A fitted model's guesses for known or invented materials

We ran ML-r²SCAN on Pd9Ag2S (P4/mmm) and found that its energy of formation is -0.1 eV per atom.

When the LaAlₓSc₁₋ₓO₃ (x = 0.75)–Sr₀.₅Pb₀.₅Zr₀.₅Ge₀.₅O₃ heterointerface grown on YLuO₃(001) is calculated with an ML model of a dielectric-dependent hybrid + SOC (remark: this method failed a lab check), the electron barrier from the first layer into the second is -0.9 eV.

We ran ML-r²SCAN on glassy Ta–Sr–O (26.5 at.% Ta, 3.6 at.% Sr and 69.9 at.% O) (remark: a learned potential made the glass) and found that its static dielectric constant is 18.

When the NiSb/H-terminated diamond(001) metal-semiconductor junction is calculated with ML-r²SCAN, the interface energy is 0.9 J/m².